Estimated by a model fitted to DFT

{"formula": "hexagonal MoTe₂(0001) on a tetragonal LiOH(001) substrate", "xc": "ML-r²SCAN+rVV10", "work of separation [J m-2]": 0.2}
{"formula": "cubic La(111) on a cubic GaP(111)B substrate", "xc": "ML-r²SCAN+rVV10", "remark": "this method failed a lab check: work of separation", "work of separation [J m-2]": 2.7}
{"formula": "cubic LaPd₃(111) on a tetragonal Hf₂Ge(112) substrate", "xc": "ML-r²SCAN+rVV10", "work of separation [J m-2]": 3.3}
{"formula": "orthorhombic Cu₂SnTe₃(101) on a C15 NdPt₂(100) substrate", "xc": "ML-r²SCAN+rVV10", "work of separation [J m-2]": 2.1}
{"formula": "orthorhombic PdSi(101) on a tetragonal SrS₂(001) substrate", "xc": "ML-r²SCAN+rVV10", "remark": "this method failed a lab check: work of separation", "work of separation [J m-2]": 1.5}
{"formula": "Si-terminated Mo₃Si(110) with a V(110) overlayer", "xc": "ML-r²SCAN+rVV10", "remark": "this method has passed no lab check, and failed one on pairs that react", "work of separation [J m-2]": 4.8}
{"formula": "fcc Pd(111) on a fcc Pb(110) substrate", "xc": "ML-r²SCAN+rVV10", "work of separation [J m-2]": 2.6}
{"formula": "trigonal Co₂AlSi₂(11-20) on a hexagonal Sc₅Si₃(10-10) substrate", "xc": "ML-r²SCAN+rVV10", "work of separation [J m-2]": 3.4}
{"formula": "K-terminated KMgF₃(001) with a Hf(0001) overlayer", "xc": "ML-r²SCAN+rVV10", "remark": "this method failed a lab check: a work of adhesion's change between two substrates", "work of separation [J m-2]": 0.6}
{"formula": "Pm-3m Ni3Si(110) on Cmcm ZrSi2(021)", "xc": "ML-r²SCAN+rVV10", "work of separation [J m-2]": 4.3}
{"formula": "Fm-3m CaTe(100) on Pcca BiGaO3(100)", "xc": "ML-r²SCAN+rVV10", "work of separation [J m-2]": 0.8}
{"formula": "fcc Au(110) on a tetragonal ZrAl₃(001) substrate", "xc": "ML-r²SCAN+rVV10", "work of separation [J m-2]": 3.1}
{"formula": "Cmcm Nb2B3(010) on I4/mcm V5Si3(101)", "xc": "ML-r²SCAN+rVV10", "work of separation [J m-2]": 4.3}
{"formula": "P6/mmm TiB2(10-12) on Pmn21 Cu2ZnSiS4(010)", "xc": "ML-r²SCAN+rVV10", "remark": "this method failed a lab check: work of separation", "work of separation [J m-2]": 2.1}
{"formula": "In(101) on SnO2(100) (rutile structure)", "xc": "ML-r²SCAN+rVV10", "remark": "this method failed a lab check: a work of adhesion's change between two substrates", "work of separation [J m-2]": 1}
{"formula": "cubic Fe(100) on a hexagonal Ru(0001) substrate", "xc": "ML-r²SCAN+rVV10", "work of separation [J m-2]": 4.8}
{"formula": "orthorhombic Mo₂C(101) on a cubic Mo₃Si(111) substrate", "xc": "ML-r²SCAN+rVV10", "work of separation [J m-2]": 5.2}
{"formula": "fcc Au(111) on a cubic LaPd₃(111) substrate", "xc": "ML-r²SCAN+rVV10", "work of separation [J m-2]": 2.8}
{"formula": "tetragonal V₅Si₃(100) on a cubic AuZn(110) substrate", "xc": "ML-r²SCAN+rVV10", "work of separation [J m-2]": 3.3}
{"formula": "bcc Na(111) on a tetragonal Zr₂Ni(110) substrate", "xc": "ML-r²SCAN+rVV10", "work of separation [J m-2]": 1.2}
{"formula": "hexagonal Ru(0001) on a cubic SrPd₂(111) substrate", "xc": "ML-r²SCAN+rVV10", "work of separation [J m-2]": 2.7}
{"formula": "P4/mmm MnIr(110) on Pm-3m KTaO3(110)", "xc": "ML-r²SCAN+rVV10", "remark": "this method failed a lab check: work of separation", "work of separation [J m-2]": 1.5}
{"formula": "cubic FeNi₃(100) on a rock-salt LaBi(100) substrate", "xc": "ML-r²SCAN+rVV10", "work of separation [J m-2]": 2.1}
{"formula": "cubic LaMg(111) on a cubic ZrIr₃(111) substrate", "xc": "ML-r²SCAN+rVV10", "work of separation [J m-2]": 3.7}
{"formula": "cubic ZrRu(110) on a cubic LaMg(110) substrate", "xc": "ML-r²SCAN+rVV10", "work of separation [J m-2]": 2.6}
{"formula": "L21 Co₂FeAl(111) on a trigonal SrMg₂Sb₂(0001) substrate", "xc": "ML-r²SCAN+rVV10", "remark": "this method failed a lab check: work of separation", "work of separation [J m-2]": 2.2}
{"formula": "pyrite-type PdSb₂(111) on a trigonal MgBe₂N₂(0001) substrate", "xc": "ML-r²SCAN+rVV10", "remark": "this method failed a lab check: work of separation", "work of separation [J m-2]": 0.8}
{"formula": "tetragonal Sn(110) on an orthorhombic HfSi₂(010) substrate", "xc": "ML-r²SCAN+rVV10", "work of separation [J m-2]": 2.2}
{"formula": "tetragonal ZrAl₃(001) on an orthorhombic SiS₂(110) substrate", "xc": "ML-r²SCAN+rVV10", "remark": "this method failed a lab check: work of separation", "work of separation [J m-2]": 0.6}
{"formula": "monoclinic Ni₃Sn₄(100) on an A15 Nb₃Au(100) substrate", "xc": "ML-r²SCAN+rVV10", "work of separation [J m-2]": 3.7}
{"formula": "bcc Nb(100) on a monoclinic TaON(100) substrate", "xc": "ML-r²SCAN+rVV10", "remark": "this method failed a lab check: work of separation", "work of separation [J m-2]": 2.8}
{"formula": "Si-terminated La₂SiO₅(010) with a Cu₃Au(111) overlayer", "xc": "ML-r²SCAN+rVV10", "remark": "this method failed a lab check: a work of adhesion's change between two substrates", "work of separation [J m-2]": 0.8}